Estimates from a network trained on simulations for possibly hypothetical materials.

We ran ML-r2SCAN + spin-orbit coupling on Ba(GaH4)2 (Fddd) and found that its valence spin splitting coefficient α is 0.000 eV Å.

When Ca7Si2As7 (P-3) is calculated with ML-r2SCAN, the cohesive energy is 4.0 eV/atom.